Surrogate-model predictions

monoclinic ZrO2, complex of Y at a Zr site and interstitial Na / ML-predicted HSE06 / binding energy with the Fermi level at the host's own trapped hole's level: 0.04 eV
polar orthorhombic HfO2, substitutional Hf on the O site next to the Hf vacancy / ML-HSE06 / binding energy associated with Hf_O(+4) + v_Hf(-4) → Hf_O–v_Hf(0): 5.42 eV
4H-SiC in P63mc, Cl in place of one C atom beside Au substituting for C / ML-predicted HSE06 (remark: shallow levels aren't counted) / ε(-1/-2) above the valence band maximum: 2.97 eV